Estimated by a model fitted to DFT

[ML-predicted HSE06] rutile SnO2, B atom occupying a Sn lattice site neighboring a N atom occupying an O lattice site (B(Sn)–N(O)) (remark: shallow levels aren't counted): transition level below conduction band (+3/+2) = 1.69 eV
[surrogate HSE06] alpha-quartz GeO2 (P3121), interstitial C next to interstitial Li (remark: shallow levels aren't counted): transition level below conduction band (0/-1) = 1.28 eV
[estimated HSE06] theta-Al2O3, Sc atom occupying an Al lattice site neighboring a vacancy on the O sublattice (Sc(Al)–V(O)) (remark: shallow levels aren't counted): transition level below conduction band (+2/0) = 3.33 eV
[ML-estimated HSE06] α-quartz SiO2 (P3221), F atom occupying an O lattice site neighboring the Cu interstitial (F(O)–Cu(i)) (remark: shallow levels aren't counted): transition level below conduction band (0/-2) = 0.66 eV
[ML-estimated HSE06] InGaZnO4 (P2/m), Li atom occupying an In lattice site neighboring the H interstitial (Li(In)–H(i)), atomically ordered alloy (remark: shallow levels aren't counted): transition level below conduction band (0/-1) = 2.29 eV
[estimated HSE06] h-BN (P63/mmc), Sr on B's site next to interstitial H (remark: shallow levels aren't counted): transition level below conduction band (0/-1) = 1.02 eV
[estimated HSE06] β-Ga2O3 (C2/m), C interstitial neighboring the Na interstitial (C(i)–Na(i)) (remark: shallow levels aren't counted): transition level below conduction band (+2/+1) = 1.35 eV
[ML-predicted HSE06] zinc-blende GaAs (F-43m), Ga on As's site next to interstitial F (remark: shallow levels aren't counted): transition level below conduction band (+1/0) = 1.06 eV
[surrogate HSE06] monoclinic ZrO2 (P21/c), Sr atom occupying a Zr lattice site neighboring a Zr interstitial (Sr(Zr)–Zr(i)) (remark: shallow levels aren't counted): transition level below conduction band (0/-1) = 0.6 eV
[ML-estimated HSE06] 4H-SiC (P63mc), As on Si's site next to Br on C's site (remark: shallow levels aren't counted): transition level below conduction band (0/-1) = 0.02 eV
[ML-estimated HSE06] wurtzite GaN (P63mc), Be on Ga's site next to Lu on Ga's site (remark: shallow levels aren't counted): transition level below conduction band (0/-1) = 2.66 eV
[ML-HSE06] cubic Y2O3 (Ia-3), C atom occupying an O lattice site neighboring the H interstitial (C(O)–H(i)) (remark: shallow levels aren't counted): transition level below conduction band (+3/+1) = 2.75 eV
[ML-predicted HSE06] bixbyite In2O3, C interstitial neighboring the H interstitial (C(i)–H(i)) (remark: shallow levels aren't counted): transition level below conduction band (+5/+3) = 1.27 eV
[surrogate HSE06] zircon-type ZrSiO4, Ag atom occupying a Zr lattice site neighboring the H interstitial (Ag(Zr)–H(i)) (remark: shallow levels aren't counted): transition level below conduction band (-2/-4) = 0.41 eV